Estimates from a network trained on simulations for known or invented materials (not calculations)

[ML-r2SCAN] YNbO4 [P2/c]: frequency of the highest longitudinal optical (LO) mode at the Γ point = 840 cm-1
[ML-r²SCAN+U] MnNb₂O₉Sr₃ [P3̄m1]: frequency of the highest longitudinal optical (LO) mode at the Γ point = 850 cm-1